Rough figures, taken from calculations and perturbed at random

Q: What does approximate HSE06 give for a nearest-neighbor pair of a vacancy on the Al site and a La atom occupying an Al site in α-Al2O3 (remark: La_Al–v_Al(-3) may not be converged; La_Al–v_Al can rearrange into a lower defect)?
A: The ε(-1/-3) referenced to the valence band edge is 2.41 eV.

Task: estimate the approximate HSE06 result for Li at an interstitial site adjacent to one Ca atom in place of a host Hf atom in monoclinic HfO2 (remark: at or just beyond a band edge in HSE06).
Answer: ε(-1/-2) referenced to the valence band edge 5.44 eV